Estimates, from a fitted model

# ML-estimated Debye temperature [K]; ML-estimated enthalpy of formation from the elements [eV per atom]; ML-estimated mean atomic volume [Å³]; ML-estimated melting point [K]
Na₈Si₂Fe₄Sb₂O₁₇: 451, -2.08, 12.06, 1400
ZrMnGe: 412, -0.68, 16.56, 1900
Li₂La₅F₉: 308, -3.41, 16.40, 1400
Na₀.₂K₀.₈TbS₂: 288, -2.13, 25.5, 1800
LaAgSb₁.₉₄Sn₀.₀₆: 253, -0.78, 26.4, 1400
La₂Ti₇: 264, 0.02, 21.5, 1500
Cu₂CdSnSeS₃: 251, -0.50, 22.0, 1200
Sb₃Bi₄Pt₃ [I4̄3d]: 200, -0.34, 24.8, 1000
Mo₀.₅Re₀.₅: 378, 0.01, 15.05, 2800
GdCo₃: 266, -0.20, 14.98, 1400
In3Ta: 262, 0.03, 21.1, 1400
V6MgSn6: 384, -0.17, 18.08, 1500
Cr0.5Mn0.5: 459, -0.10, 12.34, 1700
Nb₀.₇₅Ta₀.₂₅: 257, -0.05, 18.09, 2700
Er₀.₈₉Ir₄P₂.₄As₉.₆: 326, -0.57, 17.85, 1600
DyB₂Ru: 483, -0.67, 12.36, 2300
HoMnP: 347, -1.11, 17.58, 1900
Na₂BC₃: 491, -0.07, 13.18, 1300
ErP₂: 356, -1.15, 19.33, 1700
Ni2P5: 512, -0.35, 14.51, 1200
Ti₀.₉₆Cl₀.₀₄Au₄: 187, -0.25, 16.72, 1300
Yb3TiAu2C2: 227, -0.62, 17.71, 1600
Ni₂GeO₄N₄ [P1̄]: 408, -0.62, 12.93, 1000
Sr₂CuTe₀.₃₉Mo₀.₆₁O₆: 398, -2.30, 12.51, 1700
Ni₂GeMo: 292, -0.22, 12.61, 1500
Ir₆W₆C: 354, -0.23, 14.11, 2500
CeSi₂Pd: 327, -0.88, 18.94, 1700
ZrGePb2: 172, -0.34, 23.5, 1100
TiSnCu₂ [Fm3̄m]: 276, -0.24, 15.14, 1300
Cd₀.₅₁Pd₀.₄₉S: 224, -0.52, 19.71, 1200
HoSiAu [P63mc]: 304, -0.83, 19.57, 1800
Li₀.₃VTe₀.₃₉S₁.₆₁: 296, -1.02, 18.31, 1300